Estimates for ideal, clean interfaces

crystal	theory	remark	result
CsAgO(110) [I4/m] grown on YTaO₄(001) [P2/c]	ML-predicted r²SCAN+rVV10	-	work of interfacial separation 0.45 J/m^2
GaN(10-10) [P6₃mc] grown on SrZnF₄(101) [I4₁/a]	ML-predicted r²SCAN+rVV10	-	work of interfacial separation 1.35 J/m^2
I4/mcm W5Si3(100) on I4/mmm HfH2(112)	ML-predicted r²SCAN+rVV10	-	work of interfacial separation 2.43 J/m^2
NbB(010) [Cmcm] grown on HoHg(100) [Pm-3m]	ML-predicted r²SCAN+rVV10	-	work of interfacial separation 3.49 J/m^2
Bi₂Ru₂O₇(110) [Fd-3m] grown on FeCo(110) [Pm-3m]	ML-predicted r²SCAN+rVV10	-	work of interfacial separation 2.74 J/m^2
Cu(111)/MgB-terminated MgB₂(10−14) stack	ML-predicted r²SCAN+rVV10	this method has passed no lab check, and failed one on pairs that react	work of separation (WoS) 2.58 J/m^2
Ni₂In₃(10-10) [P-3m1] grown on YZn(111) [Pm-3m]	ML-predicted r²SCAN+rVV10	-	work of interfacial separation 3 J/m^2
R-3m B(10-11) on P63mc CdSe(10-10)	ML-predicted r²SCAN+rVV10	-	work of interfacial separation 1.91 J/m^2
P-62m Pt2Ge(10-10) on P4/nmm TaMoN(001)	ML-predicted r²SCAN+rVV10	-	work of interfacial separation 2.08 J/m^2
P63/mmc Pm(0001) on P21/m Pt6Si5(001)	ML-predicted r²SCAN+rVV10	-	work of interfacial separation 4 J/m^2
Pd₂₀Te₇(01-12) [R-3] grown on ScRh₃(100) [Pm-3m]	ML-predicted r²SCAN+rVV10	-	work of interfacial separation 3.3 J/m^2
Sr₃Ti₂O₇(001) [I4/mmm] grown on AgBr(110) [Fm-3m]	ML-predicted r²SCAN+rVV10	-	work of interfacial separation 0.82 J/m^2